Machine-learning estimates, not calculations

Be at a Hf site next to F replacing an O atom in monoclinic HfO2 (space group P21/c) was studied in ML-HSE06, where its energy released by the reaction Be_Hf(0) + F_O(+1) → Be_Hf–F_O(+1) equals 0.64 eV.